Estimated by a model fitted to DFT

| Crystal | System | Method | Remark | Transition level above valence band (-1/-2) [eV] |
|---|---|---|---|---|
| elemental silicon | nickel–vacancy defect pair (Niᵢ–V_Si) | ML-predicted HSE06 | shallow levels aren't counted | 0.97 |